Neural-network predictions for possibly hypothetical materials (not calculations)

Q: What does ML-r2SCAN meta-GGA give for triclinic K2SrP2WN4 in P-1, no. 2?
A: The widest gap in the phonon density of states is 274 1/cm.

Q: What does ML-r2SCAN+U and HSE06 give for rhombohedral bismuth magnesium cadmium oxide (Bi2MgCdO6) in R3, no. 146?
A: The IR intensity of the most intense mode is 1703 km/mol.

Task: estimate the ML-r2SCAN shifted to the HSE06 gap result for monoclinic ordered Ba0.5Sr0.5MgF4 in C2/c, no. 15.
Answer: refractive index n (λ → ∞) 1.433

Task: estimate the ML-r2SCAN+U result for trigonal Ca3Mn3Ag4S3O21 in P-3m1, no. 164 (T/K = 300).
Answer: median speed of heat-carrying phonons 2.17 km/s

Task: estimate the ML-r2SCAN meta-GGA result for hexagonal intermetallic BaAg4Al6 in P-6m2, no. 187.
Answer: longitudinal sound velocity vL 4.69 km/s

Task: estimate the ML-r2SCAN meta-GGA result for triclinic BaAg2SiSeS3 in P1, no. 1.
Answer: polaron binding energy for electrons 28 meV

Task: estimate the ML-r2SCAN+rVV10 result for Cs4K3NaBr8 in R-3m.
Answer: E_CB2 − E_CB1 0.70 eV

Q: What does ML-r2SCAN meta-GGA give for triclinic Zn2(SeO3)(SeO4) in P-1, no. 2 (T/K = 300)?
A: The phonon thermal conductivity for a grain size of 100 nm is 1.42 W m⁻¹ K⁻¹.

Q: What does ML-r2SCAN+rVV10 give for triclinic PtC5NH5I3 in P-1, no. 2?
A: The mh* (DOS) is 5.4 m₀.

Task: estimate the ML-HSE06 hybrid DFT result for monoclinic LaMg2Ni4IrO12 in P21, no. 4.
Answer: estimated direct band gap 0.99 eV

Q: What does ML-r2SCAN meta-GGA give for Y2SiSe in I41/amd?
A: The ħω_p (max) is 1.98 eV.

Q: What does ML-r2SCAN+U+rVV10 give for triclinic VFe4PO10 in P1, no. 1?
A: The longitudinal sound velocity vL is 6.96 km/s.

Task: estimate the ML-r2SCAN meta-GGA result for cubic intermetallic YbMn4Zn in F-43m, no. 216.
Answer: ħω of the lowest plasmon 13.7 eV

Q: What does ML-r2SCAN meta-GGA give for Nb5Ga3CuN3 in Pnma?
A: The optical reflectivity R at 450 nm is 52.0 %.

Q: What does ML-r2SCAN shifted to the HSE06 gap give for monoclinic Sr3SnSbO3F7 in Cc, no. 9?
A: The reciprocal dispersive power is 29.3.

Q: What does ML-r2SCAN meta-GGA give for triclinic intermetallic Sr4Ti3In8Co in P1, no. 1?
A: The bare Drude plasma energy is 1.97 eV.